Machine-learning estimates, not calculations

crystal & space group & system & functional & result \\
\hline
Hf0.5Zr0.5O2 in hafnia's polar orthorhombic form, with Hf and Zr in alternate (001) planes & - & Li on Zr's site next to a vacancy of Zr & ML-predicted HSE06 & binding energy (positive if they attract) (between neutral defects) 1.44 eV \\
4H-SiC & - & Zn substituting for C paired with interstitial N & ML-predicted HSE06 & binding energy (positive if they attract) (Zn_C(-2) + N_i(0) → Zn_C–N_i(-2)) 0.3 eV \\
α-quartz SiO2 & - & nearest-neighbor pair of interstitial Na and substitutional Mg on the Si sublattice & estimated HSE06 & binding energy (positive if they attract) (Mg_Si(-1) + Na_i(+1) → Mg_Si–Na_i(0)) 1.67 eV \\
diamond cubic Si & Fd-3m & complex of a V_Si vacancy and an extra, interstitial cobalt atom & ML-predicted HSE06 & binding energy evaluated at the valence band's top 0.91 eV \\
α-Al2O3 & - & C atom occupying an Al site paired with a Ta atom occupying an Al site & ML-estimated HSE06 & energy gain upon C_Al(-3) + Ta_Al(0) → C_Al–Ta_Al(-3) 3.27 eV \\
zinc-blende GaAs & - & nearest-neighbour configuration of Zn at a site normally held by Ga and the Sr-on-Ga substitution & ML-predicted HSE06 & binding energy (positive if they attract) (Fermi level at the conduction band's bottom) -0.23 eV \\
monoclinic HfO2 & - & nearest-neighbour pair of the W_Hf substitutional defect and a single Cu interstitial & surrogate HSE06 & binding energy with pair and constituents neutral 0.96 eV \\
wurtzite GaN & - & C on N's site next to F on N's site & ML-estimated HSE06 & binding energy (positive if they attract) (Fermi level at mid-gap) 1.12 eV \\
2H-AlN & - & Ti on Al's site next to interstitial Ni & ML-estimated HSE06 & pair binding energy (Ti_Al(0) + Ni_i(0) → Ti_Al–Ni_i(0)) 0.56 eV \\
m-ZrO2 & - & one Li atom in place of a host Zr atom and Mg substituting for Zr on neighbouring sites & ML-predicted HSE06 & binding energy (attraction positive) for Li_Zr(-1) + Mg_Zr(-2) → Li_Zr–Mg_Zr(-3) 0.42 eV \\
zinc-blende AlAs & - & substitutional Al on the As site in the first coordination shell of Li substituting for Al & ML-estimated HSE06 & pair binding energy for a Fermi level at mid-gap 0.85 eV \\
diamond & - & Hf_C substitutional defect and one Hf atom in place of a host C atom side by side & estimated HSE06 & stabilization energy of the pair in Hf_C(+1) + Hf_C(+1) → Hf_C–Hf_C(+2) 1.98 eV \\